Estimated by a model fitted to DFT

compound  theory  remark  ideal work of separation [J/m^2]
P4/mbm V3B2(201) on R-3m KLuS2(10-14)  ML-predicted r²SCAN+rVV10  this method failed a lab check: work of separation  1.31
C54-type TiSi2 (001)/Ca (111) interface  ML-predicted r²SCAN+rVV10  this method has passed no lab check, and failed one on pairs that react  1.81